Estimates for ideal, clean interfaces

ML-r²SCAN+rVV10 gives the interface between Os(0001) and SrO(001) (remark: this method failed a lab check: a work of adhesion's change between two substrates) a work of separation of 1.02 J/m². ML-r²SCAN+rVV10 predicts that C2/m CuAl(11-2) on P-3m1 Sc2C(01-11) has a work of separation of 2.67 J/m². ML-r²SCAN+rVV10 predicts that Pt$_2$Ge$_3$(100) on top of PtAs$_2$(110) (remark: this method failed a lab check: work of separation) has a work of separation of 2.25 J/m². ML-r²SCAN+rVV10 gives Cr$_3$C$_2$(001) on top of ZnSnP$_2$(100) (remark: this method failed a lab check: work of separation) a work of separation of 2.57 J/m². ML-r²SCAN+rVV10 predicts that Co$_2$Al$_9$(101) on top of Ni(111) has a work of separation of 3.93 J/m². ML-r²SCAN+rVV10 gives AgCu$_2$PS$_4$(010) on top of SrCuAs(0001) a work of separation of 0.87 J/m². ML-r²SCAN+rVV10 predicts that Ibam Ba2ZnBi2(010) on R-3m BaTiF6(10-10) has a work of separation of 0.42 J/m². ML-r²SCAN+rVV10 predicts that TbZn(100) on top of SiO$_2$(001) (P4$_3$2$_1$2) (remark: this method failed a lab check: work of separation) has a work of separation of 3.18 J/m². ML-r²SCAN+rVV10 gives P-6m2 TaN(10-10) on P4/mmm NbIr(101) a work of separation of 3.18 J/m². ML-r²SCAN+rVV10 predicts that Ga$_4$GeO$_8$(001) on top of Sr$_3$As$_4$(110) has a work of separation of 1.19 J/m². ML-r²SCAN+rVV10 gives Ti$_3$AlC(111) on top of NbRu(111) a work of separation of 4.74 J/m². ML-r²SCAN+rVV10 gives LaBi(100) on top of Nb$_5$Si$_3$(110) a work of separation of 1.96 J/m². ML-r²SCAN+rVV10 gives Mo$_2$C(101) on top of NaBr(110) (remark: this method failed a lab check: work of separation) a work of separation of 0.85 J/m². ML-r²SCAN+rVV10 gives In(001) on top of Ru$_7$B$_3$(10$\bar{1}$0) a work of separation of 2.83 J/m². ML-r²SCAN+rVV10 predicts that TaB$_2$(0001) on top of Ca$_3$WO$_6$(010) (remark: this method failed a lab check: work of separation) has a work of separation of 2.41 J/m². ML-r²SCAN+rVV10 gives the interface between Sr(111) and ReO$_3$(110) (remark: this method has passed no lab check, and failed one on pairs that react) a work of separation of 2.59 J/m². ML-r²SCAN+rVV10 predicts that I4/mmm MoSi2(110) on P-6m2 ZrTe(10-10) has a work of separation of 1.11 J/m². ML-r²SCAN+rVV10 predicts that TmAu(110) on top of Ta$_2$Si(112) has a work of separation of 3.07 J/m². ML-r²SCAN+rVV10 predicts that MoB(001) on top of K$_2$PtS$_2$(001) (remark: this method failed a lab check: work of separation) has a work of separation of 0.5 J/m². ML-r²SCAN+rVV10 gives VIr$_3$(111) on top of Cu$_3$Sn(100) a work of separation of 4.07 J/m². ML-r²SCAN+rVV10 gives Cu$_2$ZnSiS$_4$(010) on top of ZnAl$_2$S$_4$(111) a work of separation of 0.89 J/m². ML-r²SCAN+rVV10 gives β-Co(100) on top of LaH$_2$(110) a work of separation of 1.78 J/m². ML-r²SCAN+rVV10 predicts that Os(0001) on InTaO4(010) (wolframite structure) (remark: this method failed a lab check: a work of adhesion's change between two substrates) has a work of separation of 1.86 J/m². ML-r²SCAN+rVV10 predicts that the interface between CuAu(101) and Sr-terminated SrZrO$_3$(010) (remark: this method failed a lab check: a work of adhesion's change between two substrates) has a work of separation of 0.93 J/m². ML-r²SCAN+rVV10 predicts that Hf$_3$Ge$_2$(110) on top of Ba$_3$W$_2$O$_9$(01$\bar{1}$2) (remark: this method failed a lab check: work of separation) has a work of separation of 1.66 J/m². ML-r²SCAN+rVV10 predicts that Pnma ZrGe(110) on Cmc21 Bi2SiO5(100) (remark: this method failed a lab check: work of separation) has a work of separation of 2.3 J/m². ML-r²SCAN+rVV10 predicts that Mg$_3$Nb$_6$O$_{11}$(10$\bar{1}$0) on top of RuAl$_2$(111) has a work of separation of 2.36 J/m². ML-r²SCAN+rVV10 gives P2/c InNbO4(010) on Fm-3m Rb2PtCl6(100) a work of separation of 0.33 J/m². ML-r²SCAN+rVV10 predicts that Fd-3m SrPd2(111) on P-62m Pd2Si(0001) has a work of separation of 2.31 J/m². ML-r²SCAN+rVV10 predicts that Fm-3m Ca(100) on P4/nmm ZrSiS(001) has a work of separation of 1.37 J/m². ML-r²SCAN+rVV10 predicts that the interface between Al(001) and Si-terminated Ti$_3$SiC$_2$(0001) (remark: this method has passed no lab check, and failed one on pairs that react) has a work of separation of 2.26 J/m². ML-r²SCAN+rVV10 gives trigonal GeO$_2$(10$\bar{1}$0) on top of Si$_2$N$_2$O(100) a work of separation of 4.79 J/m².